Estimates, from a fitted model

Columns: ML-estimated atomic volume [Å³]; ML-estimated Hill shear modulus [GPa]; ML-estimated Knoop hardness [GPa]; ML-estimated Debye temperature θ_D [kelvin]; ML-estimated thermal conductivity [W/(m K)]
Ir3C18W2: 9.53 140 23.3 546 33.4
Ag2Gd4O8Zn: 15.10 44 6.1 304 1.95
Na2NiSn2Se6: 26.4 11 1.26 168 0.87
Hf2Na4Ge3S12: 23.3 14 2.13 231 1.20
Bi2Cd2Sm: 29.2 21 1.23 156 13.1
SnNb2Tl10O12: 19.16 16 1.96 172 0.70
H5AuN2O4: 10.44 7.6 0.77 211 1.18
Rb2VCuTe4 (Fddd): 34.6 7.7 1.19 137 0.85